Estimates, from a fitted model

# ML-estimated volume per atom of LaRh2Se2: 19.31 Å³